Crystal; Space group; Theory; Remark; Result
BeCl3; R-3; ML-HSE06; -; electronic permittivity 2.63
glassy Sn-As (25 at.% As, balance Sn); -; ML-r²SCAN with HSE06's shift; "a learned potential made the glass; this method failed a lab check"; estimated Tauc gap 0.32 eV